Machine-learning estimates, not calculations

ML-estimated r2SCAN+rVV10 predicts that the Cu(111)/rock salt-structured KCl(001) interface (remark: this method failed a lab check: a work of adhesion's change between two substrates) has a work of separation of 0.37 J/m².
ML-estimated r2SCAN+rVV10 gives P63/mmc Ti3SiC2(0001) on Pm-3m HfIr3(111) a work of separation of 5.01 J/m².
ML-estimated r2SCAN+rVV10 predicts that Ni(001) on O-ended PdCoO2(0001) (delafossite structure) (remark: this method has passed no lab check, and failed one on pairs that react) has a work of separation of 4.23 J/m².
ML-estimated r2SCAN+rVV10 gives F-43m SiC(100) grown on I-42d CuPN2(101) a work of separation of 3.46 J/m².
ML-estimated r2SCAN+rVV10 gives Pm-3n Nb3Au(110) grown on I-42d CuGaTe2(110) (remark: this method failed a lab check: work of separation) a work of separation of 2.62 J/m².
ML-estimated r2SCAN+rVV10 gives R-3m Bi3Se4(0001) on Pa-3 RuTe2(111) (remark: this method failed a lab check: work of separation) a work of separation of 0.97 J/m².
ML-estimated r2SCAN+rVV10 gives P4/nmm SrHBr(001) grown on P-3m1 Li2CeN2(0001) a work of separation of 0.25 J/m².
ML-estimated r2SCAN+rVV10 gives Cmcm YSi(111) grown on R-3c GaBO3(10-11) (remark: this method failed a lab check: work of separation) a work of separation of 1.65 J/m².
ML-estimated r2SCAN+rVV10 predicts that P-3m1 PtTe2(0001) on R-3m AgScO2(0001) (remark: this method failed a lab check: work of separation) has a work of separation of 1.09 J/m².
ML-estimated r2SCAN+rVV10 gives P6/mmm SrAg5(0001) grown on P-3m1 Sc2C(0001) a work of separation of 2.53 J/m².
ML-estimated r2SCAN+rVV10 predicts that Fd-3m LaRh2(100) grown on Pm-3m SrTiO3(100) (remark: this method failed a lab check: work of separation) has a work of separation of 2.17 J/m².
ML-estimated r2SCAN+rVV10 gives P4_12_12 SiO2(001) grown on F-43m LiZnN(100) a work of separation of 3.15 J/m².
ML-estimated r2SCAN+rVV10 gives Pnma Pt2Ge3(100) grown on P-3m1 PdTe2(0001) a work of separation of 1.55 J/m².
ML-estimated r2SCAN+rVV10 predicts that Fd-3m SrPd2(110) grown on R3m BaTiO3(11-20) (remark: this method failed a lab check: work of separation) has a work of separation of 1.32 J/m².
ML-estimated r2SCAN+rVV10 predicts that the Ag(001)/Li-terminated γ-LiAlO2-structured LiAlO2(101) interface (remark: this method failed a lab check: a work of adhesion's change between two substrates) has a work of separation of 0.5 J/m².
ML-estimated r2SCAN+rVV10 predicts that Fm-3m ThP(100) grown on Fm-3m NaH(100) (remark: this method failed a lab check: work of separation) has a work of separation of 0.51 J/m².